At the ML-RPBE level, a (110) slab of IrVTe4 (Pmn21) shows an energy of adsorption of OH (GGA-RPBE) of 0.46 eV.